Estimates, from a fitted model

For each compound: ML-estimated rigidity modulus [GPa]; ML-estimated Young modulus [GPa]; ML-estimated thermal conductivity [W m⁻¹ K⁻¹]
Gd2O7Sc2Sr | 83 200 1.85
P0.8As0.2 | 23.4 57 11.0
Cu$_{0.96}$Rh$_{0.04}$CoNi (Fm-3m) | 67 180 103
AlNaGe$_{2}$O$_{6}$ | 67 170 5.4
Si$_{0.92}$Al$_{0.08}$O$_{1.984}$H$_{0.019}$ | 47.2 110 5.2
Ba0.99Ca0.01O | 35.9 90 1.85
H$_{2}$AlC$_{0.68}$N$_{0.32}$ | 26.8 65 5.8
Eu$_{2}$BrF$_{3}$ | 26.5 68 1.92